Estimates for ideal, clean interfaces

{"compound": "orthorhombic Ba2ZnBi2(010) deposited on cubic BaTe(100)", "method": "estimated r2SCAN+rVV10", "work of separation [J/m²]": 0.74}
{"compound": "cubic LaPt2(110) deposited on monoclinic LaTaO4(001)", "method": "estimated r2SCAN+rVV10", "remark": "this method failed a lab check: work of separation", "work of separation [J/m²]": 1.67}
{"compound": "Pnma HfSi(110) on F-43m BN(100)", "method": "estimated r2SCAN+rVV10", "remark": "this method failed a lab check: work of separation", "work of separation [J/m²]": 2.48}
{"compound": "trigonal SrMg2Bi2(0001) deposited on rhombohedral Al2O3(0001)", "method": "estimated r2SCAN+rVV10", "work of separation [J/m²]": 2.13}
{"compound": "Cmcm NiB(111) on P4/mmm FePt(001)", "method": "estimated r2SCAN+rVV10", "work of separation [J/m²]": 4.75}
{"compound": "cubic MgRh2O4(111) deposited on hexagonal Ba4Ta2O9(0001)", "method": "estimated r2SCAN+rVV10", "work of separation [J/m²]": 1.87}
{"compound": "Pm-3m SrMg(100) on Pnma SrHfO3(010)", "method": "estimated r2SCAN+rVV10", "remark": "this method failed a lab check: work of separation", "work of separation [J/m²]": 1.81}
{"compound": "Fm-3m Al(100) on Pmmn RuB2(100)", "method": "estimated r2SCAN+rVV10", "work of separation [J/m²]": 2.87}
{"compound": "D03 Fe3Al(100) deposited on cubic Ge(100)", "method": "estimated r2SCAN+rVV10", "remark": "this method failed a lab check: work of separation", "work of separation [J/m²]": 3.33}
{"compound": "CsCl-type HoHg(111) deposited on rhombohedral KNdTe2(0001)", "method": "estimated r2SCAN+rVV10", "remark": "this method failed a lab check: work of separation", "work of separation [J/m²]": 0.65}
{"compound": "hexagonal AuSn(10-11) deposited on β-Mn-type Mo3Al2C(100)", "method": "estimated r2SCAN+rVV10", "work of separation [J/m²]": 2.67}
{"compound": "β-PbF2(110) deposited on trigonal GeO2(10-11)", "method": "estimated r2SCAN+rVV10", "work of separation [J/m²]": 0.83}
{"compound": "half-Heusler TaRuSb(110) deposited on cubic NaBr(100)", "method": "estimated r2SCAN+rVV10", "work of separation [J/m²]": 0.54}
{"compound": "CuZn(110) in contact with C49-type TiSi2(111)", "method": "estimated r2SCAN+rVV10", "remark": "this method has passed no lab check, and failed one on pairs that react", "work of separation [J/m²]": 2.31}
{"compound": "cubic RuAl(111) deposited on orthorhombic VB(010)", "method": "estimated r2SCAN+rVV10", "work of separation [J/m²]": 5.54}
{"compound": "P63/m Nb3Te4(10-10) on Im-3m Ir3Ge7(110)", "method": "estimated r2SCAN+rVV10", "work of separation [J/m²]": 1.52}